Formula  Symmetry  Theory  Specific surface energy [J m-2]
hexagonal Ba2Y3Si7(11-21)  P-62m  ML-DFT (r2SCAN)  0.77